Output of a DFT surrogate for possibly hypothetical materials (not calculations).

[ML-r2SCAN+rVV10] (010)-oriented K₃Ta₂AsSe₁₁ surface (space group Cc, monoclinic), from the bulk band edges: ionization potential = 4.85 eV
[ML-r²SCAN] (112̄)-oriented SrCa₂BiN surface (space group P1̄, triclinic), from the bulk band edges: ionization potential = 2.61 eV
[ML-r²SCAN] (100)-oriented RbNaTm₂Te₄ surface (space group C2/m, monoclinic), from the bulk band edges (remark: 4f levels left out): ionization potential = 3.57 eV
[ML-HSE] (001)-oriented Y₂RhCoO₆ surface (space group P2₁/c, monoclinic), from the bulk band edges: ionization potential = 4.91 eV
[ML-HSE] Sr2LaRuO6 (space group P21/c), (010) surface, from the bulk band edges: ionization potential = 5.98 eV
[ML-r2SCAN+rVV10] (100)-oriented ZrAs₂S₇ surface (space group Fddd, orthorhombic), from the bulk band edges: ionization potential = 6.35 eV
[ML-HSE] (111̄)-oriented Li₄Sr₃Ti₂N₆ surface (space group C2/m, monoclinic), from the bulk band edges: ionization potential = 2.93 eV
[ML-r²SCAN] CaSr2ZnO4 (space group Cmcm), (114) surface, from the bulk band edges: ionization potential = 4.16 eV
[ML-HSE] Ba2AcNpO6 (space group P21/c), (010) surface, from the bulk band edges: ionization potential = 4.95 eV
[ML-r2SCAN+U] K2IrF6 (space group Cmcm), (100) surface, from the bulk band edges: ionization potential = 5.61 eV
[ML-HSE] (001)-oriented BaAl₂Ge₃O₁₀ surface (space group P2₁/m, monoclinic), from the bulk band edges: ionization potential = 7.25 eV
[ML-HSE] (100)-oriented Hg₄GeTe₅ surface (space group P2₁, monoclinic), from the bulk band edges: ionization potential = 5.14 eV
[ML-HSE] (601̄)-oriented CsAsH surface (space group C2/m, monoclinic), from the bulk band edges: ionization potential = 3.11 eV
[ML-HSE] Li8P8SeS7 (space group P21), (101) surface, from the bulk band edges: ionization potential = 5.83 eV
[ML-r²SCAN] BaSrNb2As2O12 (space group P21), (110) surface, from the bulk band edges: ionization potential = 7.04 eV
[ML-r²SCAN] (111)-oriented Ge₂Si₃Se₅ surface (space group P1̄, triclinic), from the bulk band edges: ionization potential = 5.20 eV
[ML-r2SCAN+rVV10] (010)-oriented osmium tetrachloride surface (space group Pbca, orthorhombic), from the bulk band edges: ionization potential = 6.69 eV
[ML-r2SCAN+rVV10] (110)-oriented ZnGeSe₃ surface (space group I4̄2d, tetragonal), from the bulk band edges: ionization potential = 6.09 eV
[ML-HSE] YLiSn2S4 (space group P2/m), (100) surface, from the bulk band edges: ionization potential = 4.34 eV
[ML-HSE] (112̄0)-oriented BiRhO₃ surface (space group R3c, rhombohedral), from the bulk band edges: ionization potential = 6.13 eV
[ML-r²SCAN] AgZn2InS4 (space group I-42m), (101) surface, from the bulk band edges: ionization potential = 6.04 eV
[ML-HSE] (001)-oriented Tl₄Al₆SiO₁₃ surface (space group I4̄c2, tetragonal), from the bulk band edges: ionization potential = 6.26 eV
[ML-r²SCAN] (100)-oriented aluminum arsenide surface (space group F4̄3m, cubic), from the bulk band edges: ionization potential = 5.57 eV
[ML-r²SCAN] Gd2W3O12 (space group P-421m), (110) surface, from the bulk band edges: ionization potential = 8.48 eV